Surrogate-model predictions for known or invented materials (not first-principles results).

ML-r2SCAN gives Mo5IrNb6 (Immm) an energy width ΔE of the hyperbolic window of 0.00 eV.
ML-r2SCAN gives Pt4Sn2Re3V (P4/mmm) a reflectance at a wavelength of 450 nm of 57 %.
ML-r2SCAN gives Mg2Fe2O5 (Pmm2) a magnetization M of 0.00 μB/atom.
ML-r2SCAN gives Ag2CF6 (P21/c) a band center of the strongest IR absorption of 1077 cm⁻¹.